A fitted model's guesses for materials that may not exist (not simulated directly).

With ML-r2SCAN, we obtain for La3Pd2In3 in #189 an ω_p of 3.38 eV. With an ML model of a dielectric-dependent hybrid + SOC, we obtain for the β-AlxIn1−xGaO3 (x = 0.75)/β-(InxGa1−x)2O3 (x = 0.25) interface, (−201) orientation, at the in-plane lattice constant of β-AlGaO3 (remark: this method failed a lab check) a conduction-band edge of β-In0.5Ga1.5O3 above that of β-Al0.75In0.25GaO3 of -0.75 eV. Calculations on Al2Si2W2Se6S5 in P-6 with ML-r2SCAN+rVV10 yield an effective mass of holes of 1.26 m_0. Calculations on NiIClO8 (130) in #62 with ML-r2SCAN yield a surface energy of 0.32 J m⁻². Calculations on Fm-3m NdS(100) on I-42m Cu2CdSnS4(001) with ML-r2SCAN+rVV10 with HSE06 band edges (remark: this method failed a lab check; 4f levels left out) yield an n-type Schottky barrier of 0.22 eV. With ML-HSE06, we obtain for Hf3P4 in #123 an estimated band gap of 0.00 eV. With ML-HSE06, we obtain for MgSc2O4 in #91 an estimated band gap of 6.11 eV. With ML-r2SCAN, we obtain for Mg5Al2In3S5N5 in C2 a bulk modulus K of 94 GPa. Calculations on the ZnO(000-1)/ScNiGa2 interface with ML-r2SCAN with HSE06 band edges (remark: this method failed a lab check) yield an n-type Schottky barrier of -0.02 eV. Calculations on largely disordered Tl3Ir/a-HfO2, with 2 O/nm² at the interface with ML-r2SCAN (remark: a learned potential made the glass) yield a work of separation with slabs frozen at the interface geometry of 1.42 J m⁻². Calculations on a neutral V_{S} center in ScSb3S6 in #11 (in the sulfur-rich limit) with ML-r2SCAN yield a defect formation enthalpy ΔH_f of 1.30 eV. With ML-r2SCAN, we obtain for amorphous Si91Sc9 oxynitride with 12% N (remark: a learned potential made the glass) an estimated bandgap with tail states of 3.74 eV.